Estimates for ideal, clean interfaces

* Pm-3m HoRh(111) on Pm-3m Ni3Si(110): surrogate r2SCAN+rVV10 work of separation 3.9 J/m²